Machine-learning estimates, not calculations

* alpha-quartz SiO2 (P3221), S substituting for O next to a Zn atom occupying a Si site: surrogate HSE06 (remark: shallow levels aren't counted) location of ε(0/-1) above the valence band edge 3.44 eV
* zinc-blende GaP (F-43m), Si substituting for Ga and the Cu interstitial side by side: surrogate HSE06 energy released by the reaction Si_Ga(+1) + Cu_i(-1) → Si_Ga–Cu_i(0) 0.85 eV
* baddeleyite (ZrO2), Se_O-Fe_i complex: ML-estimated HSE06 (remark: shallow levels aren't counted) thermodynamic -1/-2 level above the valence band 5.04 eV
* hexagonal La2O3, P on the La sublattice paired with the N-on-O substitution at nearest-neighbour distance: surrogate HSE06 (remark: shallow levels aren't counted) E(+5/+4) − E_VBM 1.64 eV
* 3C-SiC (F-43m), complex of Ag at a Si site and Be substituting for Si: ML-estimated HSE06 (remark: shallow levels aren't counted) transition level above valence band (0/-1) 0.64 eV
* anatase TiO2, La on Ti's site next to La on Ti's site: ML-HSE06 energy gain upon La_Ti(0) + La_Ti(+1) → La_Ti–La_Ti(+1) 0.32 eV
* GaSb, interstitial S atom, q = 0, zinc-blende: estimated r2SCAN long-range migration barrier 0.85 eV
* Hf0.5Zr0.5O2 in hafnia's polar orthorhombic form, with Hf and Zr in alternate (001) planes, Se_O-Ti_Hf complex: ML-HSE06 binding energy, neutral complex from neutral partners 0.74 eV
* bixbyite In2O3 (Ia-3), substitutional Mg on the In sublattice next to Mn substituting for In: estimated HSE06 neutral complex dissociation energy 1.21 eV
* BeO, +3 state of the La interstitial, wurtzite: ML-estimated HSE06 migration barrier 2.56 eV
* CuAu-I ordered InGaAs2 (P-4m2), complex of Ba on the Ga site and Mg substituting for Ga, an ordered alloy: estimated HSE06 binding energy (positive if they attract) (Ba_Ga(-1) + Mg_Ga(-1) → Ba_Ga–Mg_Ga(-2)) -0.22 eV
* SiGe, ordered as zinc blende (the real alloy is random), one P atom in place of a host Si atom immediately neighbouring Ni at an interstitial site: estimated HSE06 association energy for P_Si(+1) + Ni_i(0) + e⁻ → P_Si–Ni_i(0) 0.1 eV
* rutile SnO2, zirconium in place of one tin atom next to interstitial carbon: ML-HSE06 Fermi-level-dependent binding energy at the conduction band's bottom 0.49 eV
* c-Si, Ge atom occupying a Si site paired with a Cl_i interstitial: estimated HSE06 Fermi-level-dependent binding energy at the valence band's top -0.05 eV
* sapphire (Al2O3), 1NN complex of a single W atom replacing Al with the Sn-on-Al substitution: estimated HSE06 binding energy (attraction positive) for Sn_Al(-1) + W_Al(-3) → Sn_Al–W_Al(-4) 0.2 eV
* SrTiO3 (I4/mcm), migration of interstitial F, tetragonal, charge +1: ML-estimated r2SCAN kinetic barrier to long-range diffusion 1.68 eV
* InGaZnO4 (P2/m), Ge on In's site next to Si on Ga's site, an ordered alloy: ML-estimated HSE06 charge-conserving binding energy for Ge_In(+1) + Si_Ga(+1) → Ge_In–Si_Ga(+2) -0.28 eV
* rhombohedral LaAlO3, Li_Al-C_i complex: estimated HSE06 (remark: shallow levels aren't counted) ε(-2/-3) − E_V 4.44 eV
* 2H-MoS2, In on the Mo site next to a Li interstitial: estimated HSE06 binding energy (positive if they attract) (Fermi level at the valence band's top) 0.47 eV
* beta-Si3N4, complex of P occupying one N site and a vacancy on the N sublattice at nearest-neighbour separation: estimated HSE06 binding energy for all-neutral constituents 0.96 eV
* monoclinic Ga2O3, Re atom occupying a Ga site next to interstitial H: ML-estimated HSE06 neutral binding energy 0.19 eV
* monoclinic HfO2, C_Hf-Si_Hf pair: ML-predicted HSE06 stabilization energy of the pair in C_Hf(+1) + Si_Hf(0) → C_Hf–Si_Hf(+1) 1.34 eV
* fluorite CaF2, single Zr atom replacing Ca next to a single Ga atom replacing Ca: ML-predicted HSE06 energy gain upon Ga_Ca(-2) + Zr_Ca(-1) → Ga_Ca–Zr_Ca(-3) 0.93 eV
* AlAs, mobile interstitial Co in the +3 charge state, zinc-blende: ML-r2SCAN kinetic barrier to long-range diffusion 1.25 eV
* Cu (Fm-3m), N_Cu-V_Cu pair, fcc: ML-estimated r2SCAN migration barrier 1.07 eV
* GeO2 (P42/mnm), Pd(i)(+2), rutile: surrogate HSE06 energy barrier for diffusion (excluding formation) 1.07 eV
* MgO (Fm-3m), B_Mg-Cd_Mg complex: ML-predicted HSE06 binding energy with pair and constituents neutral 0.75 eV
* Y2O3 (Ia-3), Sc migration by the interstitial mechanism, bixbyite, charge +3: surrogate r2SCAN migration barrier 1.74 eV
* ZnTe (F-43m), mobile interstitial S with charge +2, zinc-blende: ML-r2SCAN hopping barrier for long-range diffusion 0.68 eV
* cubic BN, Be on B's site next to Y on B's site: ML-predicted HSE06 stabilization energy of the pair in Be_B(-1) + Y_B(+1) → Be_B–Y_B(0) 1.02 eV
* hcp Ru, As_Ru–V_Ru complex: estimated r2SCAN migration barrier 1.94 eV
* zinc blende CdTe, vanadium diffusing interstitially, charge state +2: ML-estimated HSE06 migration barrier 1.02 eV